Surrogate-model predictions for materials that may not exist (not first-principles results)

With ML-DFT-r2SCAN, we obtain for Pb2Gd22O35 in P2/m, no. 10 an electron band mass of 1.3 m₀.